ML-r2SCAN+rVV10 predicts that CdMg4Te5 in P3m1 (at 300 K) has a wave-like tunneling share of κ$_{L}$ in percent of 2.